Learned estimates of DFT results:

With an ML model of a dielectric-dependent hybrid + SOC, we obtain for the silver antimonate/KTaxNb1−xO3 (x = 0.25) heterojunction (substrate: SrZrO3(001)) (remark: this method failed a lab check) a conduction band lineup (KTa0.25Nb0.75O3 measured from AgSbO3) of 1.38 eV. Calculations on a film of gallium(010) on yttrium orthoaluminate (100) with ML-r²SCAN+rVV10 with HSE06 band edges yield an n-type SBH of 3.08 eV. Calculations on a-HZO (Zr:Hf = 55:45) with ML-r²SCAN+rVV10 (remark: a learned potential made the glass) yield a formation energy per atom (E_form) of -3.69 eV/atom. With ML-r²SCAN on a learned potential's paths, we obtain for interstitial Co (Co_i) diffusion in YCo2Si2 (I4/mmm, No. 139) (path: the easiest) a diffusion barrier of 1.54 eV.